Output of a DFT surrogate for materials that may not exist

Task: estimate the ML-r2SCAN result for orthorhombic Sr3Mg9Au2 (space group Immm).
Answer: fraction of incident sunlight absorbed by an opaque specimen 24.1 %